Surrogate-model predictions

[ML-HSE06] monoclinic HfO2, N on the O sublattice next to a single Na atom replacing Hf (remark: shallow levels aren't counted): transition level above valence band (+3/+2) = 1.1 eV
[estimated HSE06] cubic Sc2O3, Be on Sc's site next to interstitial Na (remark: shallow levels aren't counted): transition level above valence band (+2/+1) = 0.52 eV
[estimated HSE06] 4H-SiC, interstitial Be directly beside the Al_Si substitutional defect (remark: shallow levels aren't counted): thermodynamic charge transition level (+1/-1) from the valence band = 2.67 eV
[estimated HSE06] monoclinic ZrO2, complex of Y at a Zr site and interstitial Na (remark: shallow levels aren't counted): transition level above valence band (+1/0) = 0.36 eV
[ML-predicted HSE06] Si2N2O (Cmc21), nearest-neighbour pair of an interstitial Cu atom and a single I atom replacing N (remark: shallow levels aren't counted): transition level above valence band (+3/+1) = 2.53 eV
[ML-estimated HSE06] rutile SnO2, B_Sn-Be_Sn pair (remark: shallow levels aren't counted): transition level above valence band (+1/0) = 0.64 eV
[ML-predicted HSE06] cubic BAs (F-43m), La at a site normally held by B next to a single Re atom replacing B (remark: shallow levels aren't counted): transition level above valence band (+2/+1) = 0.57 eV
[ML-predicted HSE06] rhombohedral LaAlO3, Ca_Al-N_O complex (remark: shallow levels aren't counted): -1/-2 level, VBM-referenced = 2.48 eV
[ML-estimated HSE06] rutile GeO2, nearest-neighbor pair of a hydrogen interstitial and yttrium in place of one germanium atom (remark: shallow levels aren't counted): thermodynamic +1/0 level above the valence band = 0.35 eV
[surrogate HSE06] wurtzite GaN, substitutional Mn on the Ga site immediately neighbouring interstitial O (remark: shallow levels aren't counted): thermodynamic charge transition level (-1/-2) from the valence band = 2.84 eV
[ML-HSE06] β-Si3N4, B on Si's site next to Sr on Si's site (remark: shallow levels aren't counted): energy of the +1/0 transition above the valence band top = 0.58 eV
[estimated HSE06] 2H-WS2, Re_W-F_i complex (remark: shallow levels aren't counted): ε(0/-1) − E_V = 1.48 eV